Surrogate-model predictions

{"compound": "hafnium dioxide", "space_group": "Pca2_1", "system": "vanadium interstitial paired with a substitutional Te impurity at the O site", "method": "ML-predicted HSE06 hybrid DFT", "binding energy Eb (Fermi energy at mid-gap, > 0 is attractive) [eV]": 0.48}
{"compound": "4H-SiC", "system": "first-neighbour pair formed by the F_i defect and Mo at a site normally held by C", "method": "surrogate HSE06", "association energy for Mo_C(+2) + F_i(+1) → Mo_C–F_i(+3) [eV]": 0.19}